The following values are all machine-learning estimates of the named functional's results, rather than calculations or measurements. Some random noise has been added.

Estimated interfacial work of separation (both surfaces relaxed, impurity retained by the one that binds it more strongly) for Cd(0001) on B-ended Ta2B(001) (CuAl2 structure) with an amount of O equivalent to 1/2 ML where the two meet (remark: not checked against measurements) (estimated r2SCAN): about 0.5 J/m².
The entry for a complex of one vacancy and four Al on adjoining lattice sites in Ge (Fd-3m) with an interstitial Ru atom attached records the estimated HSE06 trap binding energy (last interstitial only, all species neutral, positive if trapped) as 2.9 eV.
We report the estimated HSE06 defect-pair binding energy (all species neutral, positive for attraction) for an interstitial Hf atom and a single Fe interstitial side by side in Ge as 1.7 eV.
Going by estimated r2SCAN, the work of separation for the Cu(111)/B-ended aluminium diboride-type ZrB2(0001) stack with Ti at 1/3 monolayer coverage between the layers (remark: not checked against measurements) should be 3.3 J/m².
